Machine-learning estimates for possibly hypothetical materials (not first-principles results)

- interface of AlₓGa₁₋ₓSb (x = 0.6875) with Al₀.₉₃₇₅Ga₀.₀₆₂₅As₀.₀₆₂₅Sb₀.₉₃₇₅ on Al₀.₇₅Ga₀.₂₅Sb(110): ML-HSE06 + spin-orbit coupling (remark: this method failed a lab check) electron barrier from the first layer into the second 0.02 eV
- AlSb/In0.5625Al0.4375As on InP(001): ML-HSE06 + spin-orbit coupling (remark: this method failed a lab check) electron barrier from the first layer into the second -0.46 eV
- interface of GaAs₁₋ₓSbₓ (x = 0.125) with ZnₓCd₁₋ₓS (x = 0.625) on Ge(110): ML-HSE06 + spin-orbit coupling (remark: this method failed a lab check) electron barrier from the first layer into the second -0.22 eV
- interface of GaAs with InₓAl₁₋ₓP (x = 0.625) on InAs(001): ML-HSE06 + spin-orbit coupling (remark: this method failed a lab check) electron barrier from the first layer into the second 0.66 eV
- interface of Si₁₋ₓGeₓ (x = 0.75) with Si₁₋ₓGeₓ (x = 0.0625) on Si₀.₅Ge₀.₅(001): ML-HSE06 + spin-orbit coupling (remark: this method failed a lab check) electron barrier from the first layer into the second -0.54 eV
- interface of In₀.₂₅Al₀.₇₅As₀.₃₁₂₅Sb₀.₆₈₇₅ with InAs on GaSb(001): ML-HSE06 + spin-orbit coupling (remark: this method failed a lab check) electron barrier from the first layer into the second -1.31 eV
- interface of AlSb₁₋ₓPₓ (x = 0.1875) with In₀.₁₈₇₅Al₀.₈₁₂₅As₀.₄₃₇₅P₀.₅₆₂₅ on GaAs₀.₂₅Sb₀.₇₅(001): ML-HSE06 + spin-orbit coupling (remark: this method failed a lab check) electron barrier from the first layer into the second -0.48 eV
- interface of AlₓGa₁₋ₓN (x = 0.1875) with InₓAl₁₋ₓN (x = 0.0625) on GaN(10−10): ML-HSE06 + spin-orbit coupling (remark: this method failed a lab check) electron barrier from the first layer into the second 0.63 eV
- interface of In₀.₀₆₂₅Al₀.₉₃₇₅As₀.₆₈₇₅Sb₀.₃₁₂₅ with InAs₁₋ₓSbₓ (x = 0.125) on InAs(001): ML-HSE06 + spin-orbit coupling (remark: this method failed a lab check) electron barrier from the first layer into the second -1.00 eV
- interface of AlₓGa₁₋ₓAs (x = 0.3125) with GaP₁₋ₓSbₓ (x = 0.5625) on InP(110): ML-HSE06 + spin-orbit coupling (remark: this method failed a lab check) electron barrier from the first layer into the second 0.35 eV
- Al0.125Ga0.875Sb/InAs0.0625P0.9375 on InSb(001): ML-HSE06 + spin-orbit coupling (remark: this method failed a lab check) electron barrier from the first layer into the second -0.42 eV
- interface of InAs₁₋ₓPₓ (x = 0.6875) with Al₀.₁₈₇₅Ga₀.₈₁₂₅As₀.₁₂₅Sb₀.₈₇₅ on In₀.₆₂₅Al₀.₃₇₅As(001): ML-HSE06 + spin-orbit coupling (remark: this method failed a lab check) electron barrier from the first layer into the second 0.72 eV